Source of all values: a machine-learned model estimating the named method's output, not calculations or measurements. Some random noise has been added.

For the work of separation (relaxed separated slabs minus the joined interface, per unit area, with the impurity on its preferred side) for AgMg(110)/aluminium diboride-type ScB2(10-11) with Cl at 2.4 atoms per nm² between film and substrate (remark: this method has passed no lab check, and failed one on pairs that react), the ML-r2SCAN+rVV10 value is 1.1 J m⁻².
The ML-r²SCAN prediction for the dopant segregation energy (best interface site relative to the semiconductor interior, negative if the interface is preferred) of the S-on-Si substitution at the a-Hf0.9Si0.1O1.45N0.36/SiGe(100) interface (remark: an idealized interface; a learned potential made the glass) is about -1.20 eV.
In the ML-HSE description of La on Si's site next to interstitial Pd in diamond cubic Si (Fd-3m), the E_bind (isolated defects minus complex) for neutral defects is 2.1 eV.
The value we adopt for the ML-HSE binding energy (positive if they attract) (between neutral defects) of the selenium–calcium complex (Se_O–Ca_Si) in zirconium orthosilicate (I41/amd, no. 141) is 3.6 eV.
If you need the relaxed separation energy per unit area for the Cu(111)-on-Co2Si-type Ni2Si(210) interface carrying 1/4 ML of C (remark: this method has passed no lab check, and failed one on pairs that react), ML-r2SCAN+rVV10 gives about 3.24 J m⁻².
